Within ML-DFT (r2SCAN), Pt4IrCu5 [P4/mmm] is found to have a states at Fermi level of 0.79 per eV per atom. Within ML-DFT (r2SCAN), O₁₂Os₂P₃Rb [R-3c] is found to have a vibrational free energy (200 K) of 78.0 meV/atom. an yttrium disilicide (10-11) (P6/mmm) contact to copper germanium selenide (010) (Cc) was studied in ML-r²SCAN+rVV10 with HSE06 band edges (remark: this method failed a lab check), where its hole barrier equals 0.49 eV. Within ML-r²SCAN+rVV10, MoRhSe₄ [P-6m2] is found to have a lowest plasmon of 18.9 eV.